Surrogate-model predictions

| Formula | Space group | Case | Method | Energy barrier for diffusion (excluding formation) [eV] |
|---|---|---|---|---|
| YOF | R-3m | +1 state of interstitial Br atoms, rhombohedral | ML-HSE06 | 1.17 |